Machine-learning estimates, not calculations

hcp Os(10-10) on top of hexagonal La$_{10}$Si$_{8}$O$_{3}$(10-10) by ML-predicted r²SCAN+rVV10 => work of separation 3.93 J/m²
I4/mmm HfH2(101) on Pm-3m NiAl(110) by ML-predicted r²SCAN+rVV10 => work of separation 2.55 J/m²